Learned estimates of DFT results for materials that may not exist

[ML-r2SCAN+U] Sr3Mn4TlN6O5 (space group P21): mean electron mass = 4 electron masses
[ML-DFT-r2SCAN] a-SiO2/a-HfO2 (oxide layer: 75% Pa + 25% Ho) (remark: a learned potential made the glass; this method failed a lab check; the HfO2 is largely crystalline): threshold shift = -0.15 V
[ML-DFT-r2SCAN] crystalline Ca3MoN4 on amorphous Al2O3 (remark: a learned potential made the glass; this method failed a lab check): effective work function = 3.6 eV
[ML-DFT-HSE06] C6H8F2O4Pb2 (space group P21/c), (001) facet, from the bulk band edges: ionization potential = 6.8 eV
[ML-DFT-PBEsol] V53La (space group Pm-3m): shear modulus = 32 GPa
[ML-r2SCAN+rVV10] amorphous Ge13Te78Ni9 (remark: a learned potential made the glass): density = 5.6 g/cm³
[ML-DFT-r2SCAN] Ta11TcSi24 (space group Pmmm): bulk modulus = 199 GPa
[ML-r2SCAN+rVV10] Ni3Se2 (11-20)/CuInTe2 (110) stack (remark: this method failed a lab check): work of separation = 1.0 J/m²
[ML-SCAN] Cs2TlIrF6 (space group Fm-3m): predicted band gap = 2.7 eV
[ML-HSE06 with spin–orbit coupling] ZnS0.6875Te0.3125/Hg0.5Zn0.5Se on InP(110) (remark: this method failed a lab check): electron barrier from the first layer into the second = -0.9 eV
[ML-r2SCAN with HSE06 band edges] HgIn15Sc2Ge2O31 (space group C2/c), Ge vacancy defect (Vac_{Ge}) (remark: further charges may be stable): transition level above valence band (+1/0) = 0.9 eV
[ML-HSE06 with spin–orbit coupling] InGaAs (In fraction 0.6875)/Hg0.375Mg0.625S0.5625Se0.4375 heterostructure, (001) orientation, at the in-plane lattice constant of GaSb (remark: this method failed a lab check): hole barrier from the first layer into the second = 1.1 eV
[ML-DFT-r2SCAN] SrBr2·6H2O (space group P321), neutral O vacancy defect (Vac_{O}), O-rich: defect formation energy = 3.7 eV
[ML-r2SCAN with HSE06 band edges] film of NbCrN on GaAs (100) (remark: this method failed a lab check): electron barrier = 0.5 eV
[ML-DFT-r2SCAN] V28Fe7SiTc (space group P-6m2): predicted band gap = 0.0 eV
[ML-DFT-r2SCAN] MoCoIn4Ti4 (space group P63/mmc): predicted band gap = 0.0 eV